Predictions of a model fitted to DFT (not simulated directly)

Formula	Space group	Theory	Remark	Result
Pd2Ba2Ge (100)	Fdd2, orthorhombic	ML-DFT (r2SCAN)	-	surface formation energy 0.63 J/m^2
C15H18O2S	P21	ML-GW (G₀W₀@r²SCAN)	-	estimated band gap 6.09 eV
TeO2(100) covered by Mo(110)	-	ML-r²SCAN+rVV10	this method failed a lab check	ideal work of separation 3.44 J/m^2
ZnPt4La	P-6m2, hexagonal	ML-DFT (r2SCAN)	-	plasma frequency 4.08 eV